{"formula": "Ta4ZnB (tantalum zinc boride)", "sg": "No. 125", "xc": "ML-r2SCAN+rVV10", "shear modulus [GPa]": 139}
{"formula": "rhombohedral RbLaS2(10-14) grown on tetragonal AgGaS2(101)", "xc": "ML-r2SCAN+rVV10 with HSE06 band edges", "valence band offset (RbLaS2 relative to AgGaS2) [eV]": -0.40}